Estimates for ideal, clean interfaces

With estimated r2SCAN+rVV10, we obtain for a film of Fm-3m Be2C(111) on R-3 ScCl3(0001) a work of separation per unit area of 0.27 J/m2.
With estimated r2SCAN+rVV10, we obtain for a film of Fm-3m Na2Se(110) on R-3m BaSiF6(10-10) a work of separation per unit area of 0.49 J/m2.
Calculations on P63/mmc Os(10-11) on Pnma Sr2Ge(010) with estimated r2SCAN+rVV10 (remark: this method failed a lab check: work of separation) yield a work of separation per unit area of 2.82 J/m2.
Calculations on a film of Fm-3m AgBr(100) on Pa-3 PtP2(100) with estimated r2SCAN+rVV10 yield a work of separation per unit area of 1.05 J/m2.